Formula	Space group	Functional	G-modulus [GPa]
orthorhombic cesium lanthanum tin sulfide CsLaSnS4	P212121	ML-r2SCAN+rVV10	12.9
monoclinic Ba2(SO4)2·H2O	P21	ML-DFT (r2SCAN)	19.7
triclinic C16H14FeZnN2Al3	P-1	ML-r2SCAN+rVV10	7.8
monoclinic Ba2GeBi2Se3S4	Cc	ML-DFT (r2SCAN)	16.5
CuMnAl2O4	P-1	ML-r2SCAN+U	83
Hf2VSnSb7	P1	ML-DFT (r2SCAN)	47.3
orthorhombic Na3Rb6BTe6As6	Pbca	ML-r2SCAN+rVV10	7.9
Sc5Ni7	C2/m	ML-r2SCAN+rVV10	38.6
triclinic Ba2Te3O	P1	ML-r2SCAN+rVV10	11.4
tetragonal B2RuAl4Ti2	I4/mmm	ML-DFT (r2SCAN)	105
rhombohedral yttrium zirconium nickel phosphide YZr3NiP	R3	ML-DFT (r2SCAN)	45.0
monoclinic Na2K5NSi8	P21	ML-DFT (r2SCAN)	12.4
orthorhombic SnAl2La2SiO	Pmm2	ML-DFT (r2SCAN)	36.4
tetragonal barium magnesium silicide Ba15Mg16Si16	I4mm	ML-DFT (r2SCAN)	27.7
rhombohedral Pd9Ir2Bi17Sr6Rb	R3m	ML-r2SCAN+rVV10	18.7
monoclinic calcium yttrium gallium nitride Ca9YGa13N20	P21	ML-r2SCAN+rVV10	70